Predictions of a model fitted to DFT for possibly hypothetical materials

formula & symmetry & case & method & surface energy γ [J/m^2] \\
\hline
monoclinic GdVO$_{3}$(10$\bar{2}$) & C2, #5 & - & ML-r2SCAN+U+rVV10 & 1.59 \\
cubic Y$_{4}$AuAl$_{12}$(110) & Im$\bar{3}$m, #229 & - & ML-r2SCAN & 1.29 \\
tetragonal MoIrAl$_{3}$(114) & I4mm, #107 & - & ML-r2SCAN & 1.98 \\
tetragonal Cu$_{2}$AsO$_{4}$(103) & I4$_{1}$/amd, #141 & - & ML-r2SCAN & 0.45 \\
tetragonal hafnium(IV) oxide(110) & I4/mcm, #140 & - & ML-r2SCAN & 1.22 \\
rhombohedral ScIn$_{2}$CON(10$\bar{1}$1) & R$\bar{3}$m, #166 & - & ML-r2SCAN & 1.23 \\
SrHg3Si4O12 & P42/m & (101) surface & ML-r2SCAN & 0.73 \\
cubic RbS$_{2}$(100) & Pa$\bar{3}$, #205 & - & ML-r2SCAN & 0.15 \\
cubic Sc$_{2}$Ta$_{2}$C$_{3}$(211) & Fm$\bar{3}$m, #225 & - & ML-r2SCAN & 2.33 \\
monoclinic EuGa$_{2}$(SeO$_{3}$)$_{4}$(100) & P2/m, #10 & - & ML-r2SCAN & 0.37 \\
Mn3MoP4S3O14 & R-3 & (10-11) surface & ML-r2SCAN & 0.59 \\
Y7S8 & P4332 & (100) surface & ML-r2SCAN+rVV10 & 0.80 \\